Estimated by a model fitted to DFT

## Nb3Si2(110) (P4/mbm) on La2O3(0001) (P-3m1)
surrogate r2SCAN+rVV10 results
remark: this method failed a lab check: work of separation
ideal work of separation: 1.75 J/m2

## Mo2N(001) (I41/amd) on LaOF(001) (P4/nmm)
surrogate r2SCAN+rVV10 results
remark: this method failed a lab check: work of separation
ideal work of separation: 1.16 J/m2

## PrMg(110) (Pm-3m) on PtCoO2(0001) (R-3m)
surrogate r2SCAN+rVV10 results
ideal work of separation: 5.32 J/m2

## WB(001) (I41/amd) on CuAu(001) (P4/mmm)
surrogate r2SCAN+rVV10 results
ideal work of separation: 3.95 J/m2

## Pm-3n V3Si(110) on C2/c BiO2(111)
surrogate r2SCAN+rVV10 results
remark: this method failed a lab check: work of separation
ideal work of separation: 6.94 J/m2

## LuRh2(100) (Fd-3m) on YZn(110) (Pm-3m)
surrogate r2SCAN+rVV10 results
ideal work of separation: 3.62 J/m2

## LaCu2(0001) (P6/mmm) on Co2Si(001) (Pnma)
surrogate r2SCAN+rVV10 results
ideal work of separation: 3.26 J/m2

## YB2(10-11) (P6/mmm) on Cu(100) (Fm-3m)
surrogate r2SCAN+rVV10 results
ideal work of separation: 2.72 J/m2

## P21212 Pd7Se4(110) on I4/mmm Ca4Sb2O(001)
surrogate r2SCAN+rVV10 results
remark: this method failed a lab check: work of separation
ideal work of separation: 1.57 J/m2

## Ti3O(10-11) (P-31c) on CoGa(110) (Pm-3m)
surrogate r2SCAN+rVV10 results
ideal work of separation: 3.64 J/m2

## P42/mnm NiF2(100) on P21/m TiS3(001)
surrogate r2SCAN+rVV10 results
ideal work of separation: 0.26 J/m2

## Pm-3m YbHg(111) on R-3c InF3(0001)
surrogate r2SCAN+rVV10 results
remark: this method failed a lab check: work of separation
ideal work of separation: 2.85 J/m2

## NiMnSb(110) (F-43m) on Ni3N(11-21) (P6322)
surrogate r2SCAN+rVV10 results
ideal work of separation: 3.07 J/m2

## I4/mmm Pa(101) on I4/mcm Zr2Si(211)
surrogate r2SCAN+rVV10 results
ideal work of separation: 3.46 J/m2

## WB2(10-12) (P63/mmc) on Nb2C(100) (Pnma)
surrogate r2SCAN+rVV10 results
ideal work of separation: 4.44 J/m2

## FePt(101) (P4/mmm) on AlTaO4(010) (Pbcn)
surrogate r2SCAN+rVV10 results
remark: this method failed a lab check: work of separation
ideal work of separation: 1.2 J/m2

## CdS(110) (F-43m) on RbLuO2(0001) (R-3m)
surrogate r2SCAN+rVV10 results
ideal work of separation: 0.36 J/m2

## HfO2(001) (P42/nmc) on LaAsTe(001) (Pnma)
surrogate r2SCAN+rVV10 results
ideal work of separation: 0.87 J/m2

## BaAg2(011) (Imma) on YSi2(101) (I41/amd)
surrogate r2SCAN+rVV10 results
ideal work of separation: 1.3 J/m2

## Ta2C(01-11) (P-3m1) on MoSe2(0001) (P63/mmc)
surrogate r2SCAN+rVV10 results
remark: this method failed a lab check: work of separation
ideal work of separation: 1.12 J/m2

## MgPd(100) (Pm-3m) on RbHoO2(10-14) (R-3m)
surrogate r2SCAN+rVV10 results
remark: this method failed a lab check: work of separation
ideal work of separation: 0.86 J/m2

## Ni3C(11-23) (R-3c) on YPt2(100) (Fd-3m)
surrogate r2SCAN+rVV10 results
ideal work of separation: 3.19 J/m2

## P-4m2 AlInAs2(112) [zincblende (110)] on Fm-3m KBr(110)
surrogate r2SCAN+rVV10 results
ideal work of separation: 0.29 J/m2

## LaRh(010) (Cmcm) on YB4(100) (P4/mbm)
surrogate r2SCAN+rVV10 results
ideal work of separation: 2.28 J/m2

## P63/mmc Ta3AlC2(0001) on Fm-3m NaI(100)
surrogate r2SCAN+rVV10 results
remark: this method failed a lab check: work of separation
ideal work of separation: 0.54 J/m2

## Ti(0001) on Ga2O3(11−20) (corundum structure)
surrogate r2SCAN+rVV10 results
remark: this method failed a lab check: a work of adhesion's change between two substrates
ideal work of separation: 4.76 J/m2

## In(101) (I4/mmm) on CuAl2(101) (I4/mcm)
surrogate r2SCAN+rVV10 results
ideal work of separation: 1.49 J/m2

## Ho(10-11) (P63/mmc) on Sm(0001) (P63/mmc)
surrogate r2SCAN+rVV10 results
ideal work of separation: 2.28 J/m2

## Fddd TiGe2(010) on Im-3m W(110)
surrogate r2SCAN+rVV10 results
ideal work of separation: 4.04 J/m2

## YB4(100) (P4/mbm) on ZrGeTe4(010) (Cmc21)
surrogate r2SCAN+rVV10 results
remark: this method failed a lab check: work of separation
ideal work of separation: 1.31 J/m2

## PdCoO2(01-12) (R-3m) on Cu3TaTe4(110) (P-43m)
surrogate r2SCAN+rVV10 results
remark: this method failed a lab check: work of separation
ideal work of separation: 0.89 J/m2

## Bi12SiO20(110) (I23) on BaTiO3(11-20) (R3m)
surrogate r2SCAN+rVV10 results
ideal work of separation: 0.86 J/m2